Machine-learning estimates, not calculations

{"compound": "4H-SiC", "system": "one Co atom in an interstitial position with Cl at a site normally held by Si as its nearest neighbour", "method": "ML-predicted HSE06", "binding energy of the pair in charge state +2 [eV]": 0.58}
{"compound": "zircon-type ZrSiO4", "system": "substitutional W on the Zr site paired with a vanadium interstitial", "method": "estimated HSE06", "E_bind ((W_Zr–vanadium_i)^+ formed from W_Zr^0 + vanadium_i^+, energy released on pairing) [eV]": 1.23}
{"compound": "HfO2", "system": "mobile interstitial In, q = +3, polar orthorhombic", "method": "estimated HSE06", "migration barrier [eV]": 2.19}
{"compound": "β-Ga2O3", "system": "single Y atom replacing Ga as a nearest neighbour of one Lu atom in place of a host Ga atom", "method": "ML-HSE06", "association energy for Lu_Ga(0) + Y_Ga(0) → Lu_Ga–Y_Ga(0) [eV]": 0.01}
{"compound": "CaF2", "space_group": "Fm-3m", "system": "Br interstitial in the +1 charge state, fluorite-type", "method": "ML-predicted HSE06", "migration barrier [eV]": 1.13}
{"compound": "rutile germanium(IV) oxide", "system": "migration of the vanadium interstitial, charge state +2", "method": "estimated r²SCAN", "migration barrier [eV]": 1.14}
{"compound": "α-quartz SiO2", "system": "nearest-neighbor pair of an extra, interstitial Cr atom and substitutional Te on the O sublattice", "method": "estimated HSE06", "remark": "shallow levels aren't counted", "transition level above valence band (+2/+1) [eV]": 2.53}
{"compound": "rock-salt MgO", "system": "Al on Mg's site next to Te on O's site", "method": "surrogate HSE06", "complex binding energy for total charge +3 [eV]": -0.41}
{"compound": "hexagonal La2O3", "system": "nearest-neighbour pair of Sn on the La sublattice and an extra Cr atom between lattice sites", "method": "ML-predicted HSE06", "association energy for Sn_La(+1) + Cr_i(+1) → Sn_La–Cr_i(+2) [eV]": 0.53}
{"compound": "hafnon, HfSiO4", "system": "Mg on the Si site paired with a Na_Si substitution", "method": "ML-estimated HSE06", "complex binding energy for total charge 0 [eV]": 1.92}
{"compound": "bixbyite Y2O3", "system": "nearest-neighbor pair of interstitial Co and Ga replacing an O atom", "method": "ML-predicted HSE06", "binding energy for Ga_O(+3) + Co_i(+2) → Ga_O–Co_i(+5) [eV]": -0.99}
{"compound": "zinc blende SiGe", "space_group": "No. 216", "system": "boron substitutional on silicon complexed with a vanadium substitutional on silicon, an ordered alloy", "method": "surrogate HSE06", "remark": "shallow levels aren't counted", "(-/2-) thermodynamic transition level above the valence band edge [eV]": 0.95}
{"compound": "silicon", "system": "first-neighbour pair formed by a single Cr interstitial and the Cr_i defect", "method": "ML-HSE06", "remark": "shallow levels aren't counted", "ε(+1/0) referenced to the valence band edge [eV]": 0.99}
{"compound": "monoclinic ZrO2", "system": "B atom at an interstitial site carrying total charge +1", "method": "estimated HSE06", "migration barrier [eV]": 1.4}
{"compound": "wurtzite ZnO", "space_group": "P63mc", "system": "complex of Ga substituting for Zn and a C_i interstitial", "method": "surrogate HSE06", "binding energy at E_F = the conduction band's bottom [eV]": 0.06}
{"compound": "diamond", "system": "Sb on the C sublattice adjacent to a single Be atom replacing C", "method": "ML-estimated HSE06", "binding energy of the +1 complex [eV]": 4.53}
{"compound": "α-Al2O3", "system": "Si_Al-Co_i complex", "method": "ML-HSE06", "binding energy for E_F pinned at mid-gap [eV]": -0.26}
{"compound": "zinc-blende BAs", "system": "complex of substitutional Al on the B sublattice and La on the B site", "method": "estimated HSE06", "remark": "shallow levels aren't counted", "transition level above valence band (+1/0) [eV]": 0.01}
{"compound": "wurtzite AlN", "space_group": "P63mc", "system": "Se on N's site next to Ti on Al's site", "method": "ML-HSE06", "binding energy for E_F pinned at mid-gap [eV]": -0.3}
{"compound": "rhombohedral LiTaO3", "system": "Te interstitial with charge -2", "method": "ML-estimated HSE06", "migration barrier [eV]": 1.21}
{"compound": "bixbyite In2O3", "system": "Si replacing an In atom paired with a Sr atom occupying an In site", "method": "surrogate HSE06", "remark": "shallow levels aren't counted", "transition level above valence band (+1/0) [eV]": 0.68}
{"compound": "HfZrO4", "space_group": "Pc", "system": "Ge-on-Zr substitution and the Li_Hf substitutional defect side by side, an ordered alloy", "method": "surrogate HSE06", "reaction energy gain for Ge_Zr(0) + Li_Hf(-1) → Ge_Zr–Li_Hf(-1) [eV]": 0.69}
{"compound": "β-Si3N4", "space_group": "P63/m", "system": "complex of one In atom in place of a host Si atom and a single Si vacancy at nearest-neighbour separation", "method": "surrogate HSE06", "complex binding energy, In_Si(+1) + v_Si(0) → In_Si–v_Si(+1) [eV]": 2.08}
{"compound": "diamond-cubic Ge", "space_group": "Fd-3m", "system": "indium replacing a germanium atom paired with a zinc atom occupying a germanium site", "method": "ML-estimated HSE06", "defect-pair binding energy for In_Ge(-1) + Zn_Ge(-2) + 2 h⁺ → In_Ge–Zn_Ge(-1) [eV]": 0.06}